Approximate values: calculated results with some random noise added.

What does approximate DFT-r2SCAN give for the energy of the substitutional solute deep inside the Ge region, relative to the primary interface site of Al in place of Ge or Si at the interface of Si0.5Ge0.5 on Ge(001) (1.55×10¹⁴ per cm²) (remark: the alloy is an ordered stand-in)? -0.03 eV.
If you need the energy of the substitutional solute deep inside the Si region, relative to the primary interface site for Be substituting for Si at the interface between GaP and the Si(001) substrate (1.69×10¹⁴ per cm²), approximate DFT-r2SCAN gives about 1.0 eV.
According to approximate DFT-HSE06, the ΔE (interstitial in Si₀.₇₅Ge₀.₂₅ interior minus main interface site) for interfacial Cl_i in Si₀.₇₅Ge₀.₂₅/Si(001) (1.69×10¹⁴ per cm²) (remark: the alloy is an ordered stand-in) equals 0.0 eV.
For Cu_i at the Ge/Si₀.₂₅Ge₀.₇₅(001) heterointerface (1.59×10¹⁴ per cm²) (remark: another sort of site lies lower; the alloy is an ordered stand-in), we find the approximate DFT-r2SCAN ΔE (interstitial in Si₀.₂₅Ge₀.₇₅ interior minus main interface site) to be -0.01 eV.
Turning to Zn substituting for Ga or In at the In₀.₅Ga₀.₅As/InP(001) interface (1.43×10¹⁴ per cm²), the approximate DFT-r2SCAN energy at the Ga site in the second atomic layer of In₀.₅Ga₀.₅As relative to the main interface site amounts to about 0.0 eV.
Our approximate DFT-r2SCAN estimate of the ΔE (substituting for Si in Si atomic layer 3, relative to the main interface site) for arsenic substituted for germanium or silicon at the interface of Si₀.₇₅Ge₀.₂₅ grown on Si(110) (1.19×10¹⁴ per cm²) (remark: the alloy is an ordered stand-in) is -0.02 eV.
Entry for Sn in place of Ge or Si at the interface of Si0.5Ge0.5 on Si(001) (1.69×10¹⁴ per cm²) (remark: the alloy is an ordered stand-in): approximate DFT-r2SCAN ΔE (substituting for Si in Si atomic layer 3, relative to the main interface site) = 0.0 eV.
Entry for the Al₀.₅Ga₀.₅As/GaAs(001) heterostructure with an interfacial As atom replaced by P (1.56×10¹⁴ per cm²): approximate DFT-HSE06 relative energy (As site in bulk-like Al₀.₅Ga₀.₅As vs. main interface site) = 0.00 eV.
Note on zinc substituted for germanium or silicon at the interface of Si₀.₇₅Ge₀.₂₅ grown on Si(001) (1.69×10¹⁴ per cm²) (remark: the alloy is an ordered stand-in): energy at the substitutional site in the sixth Si atomic layer relative to the main interface site with approximate DFT-r2SCAN is 0.23 eV.
The table lists the approximate DFT-r2SCAN energy of an interstitial in bulk Ge relative to the main interface site for Na_i at the Ge/Si(001) heterointerface (1.69×10¹⁴ per cm²) as about 0.1 eV.
This section concerns interfacial Cu_i in GaAs/Ge(110) (1.46×10¹⁴ per cm²) (remark: another sort of site lies lower), whose energy of the substitutional solute deep inside the Ge region, relative to the primary interface site in approximate DFT-r2SCAN is -0.38 eV.
Within the approximate DFT-HSE06 approximation, the relative energy (Al site in bulk-like AlN vs. main interface site) for Fe in place of Al or Ga at the interface of AlN on GaN(0001) (2.85×10¹⁴ per cm²) takes the value about 0.00 eV.
